These calculated values have been blurred a little, so none is exact

Compound; Space group; System; Functional; Remark; Result
bixbyite In2O3; -; single Al atom replacing In with Mg at a site normally held by In as its nearest neighbour; approximate HSE06; -; transition level for 0/-1 relative to the VBM 0.8 eV
Hf0.5Zr0.5O2 in hafnia's polar orthorhombic form, with Hf and Zr in alternate (001) planes; -; Ta_Hf-V_Zr complex; approximate HSE06; "the host may rearrange around Ta_Hf–v_Zr(0); Ta_Hf–v_Zr can rearrange into a lower defect"; 0/-1 level, VBM-referenced 1.22 eV
ferroelectric orthorhombic HfO2; -; C occupying one O site immediately neighbouring a vacancy left by a missing O atom; approximate HSE06; -; (0/-2) level measured from the valence band maximum 4.51 eV
cubic ZnTe; -; complex of substitutional P on the Te sublattice and P replacing a Te atom; approximate HSE06; -; binding energy (positive if they attract) (Fermi level at mid-gap) -0.2 eV
rhombohedral LaAlO3; -; Sr at a site normally held by La immediately neighbouring the V_Al defect; approximate HSE06; -; binding energy (Fermi level at the conduction band's bottom) -0.16 eV
C; -; Sb_i(+1), diamond-cubic, unpaired electrons: 2; approximate r2SCAN; "The final single points moved r2SCAN's barrier by +0.16 eV, so it depends on the k-points, or on which electronic state a run finds; If the spin changes on the way, to 0 unpaired electrons, the barrier in r2SCAN could be as low as 5.20 eV; If the spin changes on the way, to 0 unpaired electrons, the barrier in HSE06 could be as low as 5.27 eV"; migration energy (in all three dimensions) 6.25 eV
3C-SiC; -; boron on the silicon site paired with boron replacing a silicon atom; approximate HSE06; -; -1/-2 charge-state transition energy above the VBM 1 eV
β-Ga2O3; C2/m; S_O-V_O complex; approximate HSE06; -; binding energy (positive if they attract) (S_O(+2) + v_O(+2) → S_O–v_O(+4)) -0.25 eV
garnet Y3Al5O12; -; Sn on interstitial sites, q = +2; approximate r2SCAN; -; migration barrier (in all three dimensions) 0.94 eV
α-Al2O3; -; nearest-neighbour pair of substitutional Cl on the O site and the Hf_Al substitutional defect; approximate HSE06; "the host may rearrange around Cl_O–Hf_Al(-2); the host may rearrange around Cl_O–Hf_Al(-3); some electrons of Cl_O–Hf_Al(-3) may be the host's own; a lower state of Cl_O–Hf_Al(-3) may be missing"; thermodynamic -2/-3 level above the valence band 7.37 eV
alpha-quartz SiO2; P3221; As on Si's site next to a vacancy of O; approximate HSE06; the host may rearrange around As_Si–v_O(+1); thermodynamic +1/0 level above the valence band 5.31 eV
hafnon, HfSiO4; -; interstitially diffusing Ru carrying total charge +1, unpaired electrons: 1; approximate r2SCAN; "If the spin changes on the way, to 3 unpaired electrons, the barrier in r2SCAN could be as low as 1.05 eV; If the spin changes on the way, to 3 unpaired electrons, the barrier in HSE06 could be as low as 1.08 eV"; migration energy (along [0 0 1]) 1.19 eV
wurtzite AlN; -; complex of S in place of one N atom and a V_Al vacancy; approximate HSE06; S_N–v_Al can rearrange into a lower defect; thermodynamic 0/-1 level above the valence band 2.12 eV
monoclinic ZrO2; P21/c; Ca on Zr's site next to Mg on Zr's site; approximate HSE06; "the host may rearrange around Ca_Zr–Mg_Zr(-1); the host may rearrange around Ca_Zr–Mg_Zr(-2)"; -1/-2 ionization level above the VBM 0.96 eV
zinc-blende GaAs; F-43m; O_As substitutional defect next to B occupying one Ga site; approximate HSE06; -; binding energy of the pair in charge state +1 -0.17 eV
diamond cubic Si; Fd-3m; Au on Si's site next to P on Si's site; approximate HSE06; -; 0/-1 charge-state transition energy above the VBM 1.08 eV
wurtzite GaN; -; C on N's site next to Mn on Ga's site; approximate HSE06; -; transition level above valence band (+1/0) 1.52 eV
InGaZnO4; P2/m; first-neighbour pair formed by one Al atom in place of a host Ga atom and substitutional Sn on the In site, an ordered alloy; approximate HSE06; -; binding energy in the neutral charge state 0.13 eV
bixbyite Y2O3; -; nearest-neighbor pair of fluorine on the oxygen site and substitutional calcium on the yttrium sublattice; approximate HSE06; a level of Ca_Y–F_O(-1) may be missing; transition level for -1/-2 relative to the VBM 5.96 eV
zinc-blende CdTe; -; mobile interstitial Mg in charge state +2; approximate r2SCAN; -; migration barrier (in all three dimensions) 0.51 eV
TiO2; I41/amd; Co on interstitial sites with charge +3, anatase, unpaired electrons: 2; approximate HSE06; -; migration barrier (in all three dimensions) 1.17 eV
sphalerite (ZnS); -; Cl at a S site paired with substitutional Na on the Zn sublattice; approximate HSE06; -; complex binding energy with E_F at the valence band's top 1.11 eV
tungstenite (WS2); P63/mmc; W vacancy; approximate HSE06; -; (0/-1) level measured from the valence band maximum -0.29 eV
bulk hexagonal BN; -; V_B vacancy beside Be at a B site; approximate HSE06; "Be_B–v_B(-3) may not be converged; Be_B–v_B can rearrange into a lower defect"; ε(-2/-3) referenced to the valence band edge 4.56 eV
GeO2; -; interstitial B atom in charge state +3, rutile; approximate r2SCAN; -; migration barrier (along [0 0 1]) 0.53 eV
zinc-blende InP; -; N on the P sublattice next to O substituting for P; approximate HSE06; -; thermodynamic +1/0 level above the valence band 1.18 eV
Cu; -; Zr on the Cu site paired with a Cu vacancy, fcc; approximate r2SCAN; -; migration barrier (in all three dimensions) 0.99 eV
β-Si3N4; -; Ge substituting for Si paired with a vacancy on the Si site; approximate HSE06; "Ge_Si–v_Si can rearrange into a lower defect; v_Si can rearrange into a lower defect"; charge-conserving binding energy for Ge_Si(0) + v_Si(-1) → Ge_Si–v_Si(-1) 0.35 eV
hexagonal La2O3; P-3m1; F occupying one O site as a nearest neighbour of a single Zr atom replacing La; approximate HSE06; -; binding energy (positive if they attract) (F_O(+1) + Zr_La(-1) → F_O–Zr_La(0)) 0.6 eV
2H-WSe2; -; vacancy left by a missing W atom paired with one P atom in place of a host Se atom at nearest-neighbour distance; approximate HSE06; P_Se–v_W can rearrange into a lower defect; binding energy (attraction positive) for P_Se(-1) + v_W(-1) → P_Se–v_W(-2) 0.54 eV